Machine-learning estimates, not calculations

## baddeleyite-type HfO2, C_Hf substitutional defect with interstitial F as its nearest neighbour
estimated HSE06 results
binding energy with the Fermi level at mid-gap: 1.11 eV

## alpha-quartz SiO2, As_O-Y_Si pair
ML-HSE06 results
binding energy (positive if they attract) (between neutral defects): 3.45 eV

## 4H-SiC, interstitial Na beside an extra, interstitial Cr atom
ML-HSE06 results
fixed-charge binding energy for Cr_i(0) + Na_i(+1) → Cr_i–Na_i(+1): 0.51 eV

## alpha-Al2O3 (R-3c), Na on Al's site next to O on Al's site
estimated HSE06 results
complex binding energy for total charge -4: -0.33 eV